Learned estimates of DFT results for possibly hypothetical materials:

[ML-DD-r²SCANH with spin-orbit coupling] PbZn2Ba3F18 [Cc]: predicted bandgap energy = 3.8 eV
[ML-HSE06] C9H3Tl2AsO6 [C2/c]: predicted bandgap energy = 3.8 eV
[ML-HSE06] spinel CdLu2Se4: predicted bandgap energy = 1.5 eV
[ML-HSE06] YMg3Ag [P21/m]: predicted bandgap energy = 0.0 eV
[ML-HSE06] SnSc3N2 [P63/mmc]: predicted bandgap energy = 0.0 eV
[ML-HSE06] SrBiScSe4 [P2/m]: predicted bandgap energy = 1.7 eV
[ML-HSE06] TlK2Cs3Cl6 [C2/m]: predicted bandgap energy = 5.1 eV
[ML-HSE06] C17H16ClCuN3O2 [P21]: predicted bandgap energy = 3.2 eV
[ML-HSE06] PdZrGe [F-43m]: predicted bandgap energy = 1.0 eV
[ML-HSE06] CaBaF4 [Cmc21]: predicted bandgap energy = 8.7 eV
[ML-HSE06] CuGe2O5 [P21/m]: predicted bandgap energy = 4.2 eV
[ML-HSE06] ZnIn2O4 (zinc indate) [Fd-3m]: predicted bandgap energy = 3.0 eV
[ML-HSE06] Al2TlCsBr8 [R-3]: predicted bandgap energy = 5.2 eV
[ML-HSE06] Ni3OsO6 [R3]: predicted bandgap energy = 0.9 eV
[ML-HSE06] O2Cu2Pb [Cmmm]: predicted bandgap energy = 1.7 eV
[ML-HSE06] Sn2HgCdCu4S8 [C2]: predicted bandgap energy = 0.9 eV
[ML-G0W0 with spin-orbit coupling] CuLi7Br3N2O8 [Pmn21]: predicted bandgap energy = 4.2 eV
[ML-GW (G₀W₀@r²SCAN)] Ca3GeSe4 [Pmmm]: predicted bandgap energy = 2.4 eV
[ML-HSE06] La2In2TeS3 [P3m1]: predicted bandgap energy = 1.4 eV
[ML-HSE06] Na2SbBr5 [Pm]: predicted bandgap energy = 3.2 eV
[ML-HSE06] RbICl2 (rubidium dichloroiodide) [R-3m]: predicted bandgap energy = 3.2 eV
[ML-HSE06] SbSiAs [Pca21]: predicted bandgap energy = 1.0 eV
[ML-HSE06] Be2GeO4 [I-42d]: predicted bandgap energy = 6.0 eV
[ML-HSE06] MnTiS4 [I41md]: predicted bandgap energy = 0.4 eV
[ML-HSE06] B6O3N4 [Fdd2]: predicted bandgap energy = 5.7 eV
[ML-HSE06] HgNa4F4 [I4/m]: predicted bandgap energy = 4.0 eV
[ML-HSE06] U2Ti3AgCl17 [P-421c]: predicted bandgap energy = 2.0 eV
[ML-HSE06] ZrLi2Ba2As6 [Pmma]: predicted bandgap energy = 0.0 eV
[ML-HSE06] Mo12ScGd7O48 [Cm]: predicted bandgap energy = 5.2 eV
[ML-GW (G₀W₀@r²SCAN)] Si2O3F2 [R-3]: predicted bandgap energy = 10.6 eV
[ML-GW (G₀W₀@HSE06)] NiBO3 [C2/c]: predicted bandgap energy = 1.8 eV
[ML-HSE06] Li6Zr4N3 [Pm]: predicted bandgap energy = 0.0 eV